Estimated by a model fitted to DFT

[ML-predicted r2SCAN+rVV10] ruthenium(0001)/TiSi-terminated pentatitanium trisilicide (101̄1) (remark: this method has passed no lab check, and failed one on pairs that react): W_sep = 4.56 J/m^2
[ML-predicted r2SCAN+rVV10] Th₂N₂Te(101) deposited on CaAgAs(101̄0): W_sep = 1.38 J/m^2
[ML-predicted r2SCAN+rVV10] copper diselenide (010) deposited on lead selenide (111) (remark: this method failed a lab check: work of separation): W_sep = 0.33 J/m^2
[ML-predicted r2SCAN+rVV10] titanium diboride (0001) deposited on platinum tetrafluoride (100) (remark: this method failed a lab check: work of separation): W_sep = 6.88 J/m^2
[ML-predicted r2SCAN+rVV10] molybdenum phosphide (101̄1) deposited on RbNdSe₂(0001) (remark: this method failed a lab check: work of separation): W_sep = 0.43 J/m^2
[ML-predicted r2SCAN+rVV10] calcium(110) deposited on tungsten diboride (0001): W_sep = 2.48 J/m^2
[ML-predicted r2SCAN+rVV10] dimolybdenum nitride (100) deposited on dinickel germanide (101): W_sep = 3.7 J/m^2
[ML-predicted r2SCAN+rVV10] ruthenium(0001) deposited on YCo₅(0001): W_sep = 4.43 J/m^2
[ML-predicted r2SCAN+rVV10] lead(100) deposited on Ti₂InN(0001): W_sep = 2.54 J/m^2
[ML-predicted r2SCAN+rVV10] LuRh₂(110) deposited on Ti₂AlN(0001): W_sep = 4.91 J/m^2
[ML-predicted r2SCAN+rVV10] Ti₆O(0001) deposited on FeNi₃(111): W_sep = 5.26 J/m^2
[ML-predicted r2SCAN+rVV10] ScPd₃(100) deposited on hafnium triselenide (001) (remark: this method failed a lab check: work of separation): W_sep = 1.88 J/m^2
[ML-predicted r2SCAN+rVV10] Ir₃Si(001) deposited on LaRh₂(110): W_sep = 4.29 J/m^2
[ML-predicted r2SCAN+rVV10] LaCuO₂(112̄0) deposited on germanium(110): W_sep = 0.89 J/m^2
[ML-predicted r2SCAN+rVV10] silver(100) deposited on Ta₃B₂(100): W_sep = 2.73 J/m^2
[ML-predicted r2SCAN+rVV10] yttrium fluorosulfide (0001) deposited on bismuth selenide (0001): W_sep = 0.3 J/m^2